Estimates from a network trained on simulations for possibly hypothetical materials:

When the (010) facet of zirconium molybdenum oxide ZrMo₂O₇ (space group P2₁, #4) is calculated with an ML model of the study of adsorption in HSE06 (starting from r2SCAN's structures), the CO adsorption energy (HSE06) is -0.64 eV.